Co7Lu6Ca2O21 (space group #15)
functional: ML-r2SCAN+U
estimated smallest valence-to-conduction band separation at the same k-point: 1.0 eV

Al3B2H3C3O12 (space group #160)
functional: ML-HSE06
estimated smallest valence-to-conduction band separation at the same k-point: 6.9 eV

ZrThN2Te (space group #11)
functional: ML-r2SCAN
estimated smallest valence-to-conduction band separation at the same k-point: 1.9 eV

Mn2SeS6 (space group #12)
functional: ML-HSE06
estimated smallest valence-to-conduction band separation at the same k-point: 0.7 eV